Machine-learning estimates, not calculations

A zinc–vacancy defect pair (Zn(C)–V(C)) in zinc-blende SiC was studied in estimated DFT-HSE06, where its binding energy Eb for EF at the CBM (energy cost of separating the pair) equals 2.06 eV.
Within estimated DFT-HSE06, a phosphorus–tin defect pair (P(As)–Sn(Ga)) in GaAs is found to have a binding energy Eb for neutral pair from neutral constituents (energy cost of separating the pair) of 0.01 eV.